A fitted model's guesses (not first-principles results)

rhombohedral Sr3LaAl8 (space group R3m)
functional: ML-r2SCAN meta-GGA
predicted electronic band gap: 0.00 eV

LaSm6Pa7Si6O40 (space group Cm), Zr on Pa's site, in the growth that favours it most
functional: ML-r2SCAN+rVV10 with HSE06 band edges
remark: further charges may be stable
E_form (E_F at midgap): 0.21 eV